A fitted model's guesses for known or invented materials.

ML-r2SCAN run on Fe4Pt3Zr (Immm, No. 71) finished: single-crystal elastic constant C33 = 269 GPa
ML-r2SCAN run on Ga15Mn7Pr3Rh2Zn (Cmc21, No. 36) finished: single-crystal elastic constant C33 = 154 GPa
ML-r2SCAN run on Ag5Ca3LaY (P21/m, No. 11) finished: single-crystal elastic constant C33 = 70 GPa
ML-r2SCAN run on TlSbF6 (R-3m) finished: single-crystal elastic constant C33 = 33 GPa
ML-r2SCAN run on BCo3Fe3P2 (P-62m, No. 189) finished: single-crystal elastic constant C33 = 322 GPa
ML-r2SCAN run on Mo2Sb2Sr (I4/mmm, No. 139) finished: single-crystal elastic constant C33 = 92 GPa
ML-r2SCAN run on Au2Cu6Ga (C2/m, No. 12) finished: single-crystal elastic constant C33 = 202 GPa
ML-r2SCAN run on CoNb6Sn (Cmmm, No. 65) finished: single-crystal elastic constant C33 = 259 GPa
ML-r2SCAN+rVV10 run on O17Sn15Ti (Pmm2, No. 25) finished: single-crystal elastic constant C33 = 63 GPa
ML-r2SCAN run on O6SnTi2 (Cm, No. 8) finished: single-crystal elastic constant C33 = 276 GPa
ML-r2SCAN run on Al3IrTi2 (P63/mmc, No. 194) finished: single-crystal elastic constant C33 = 296 GPa
ML-r2SCAN run on Ag25La4O30Y7 (Pmn21, No. 31) finished: single-crystal elastic constant C33 = 157 GPa